Estimates for ideal, clean interfaces

Task: estimate the estimated r2SCAN+rVV10 result for AuSn(0001)/Ba4Sb2O(001) (remark: this method failed a lab check: work of separation).
Answer: work of separation 1.45 J/m²

Q: What does estimated r2SCAN+rVV10 give for Pd3S(110)/CdF2(110) (remark: this method failed a lab check: work of separation)?
A: The work of separation is 0.86 J/m².

Q: What does estimated r2SCAN+rVV10 give for Ba2ZnSb2(011)/BaPdS2(110)?
A: The work of separation is 0.71 J/m².

Q: What does estimated r2SCAN+rVV10 give for I4/m Ti5Te4(100) on Pnma GdAlO3(100) (remark: this method failed a lab check: work of separation)?
A: The work of separation is 0.89 J/m².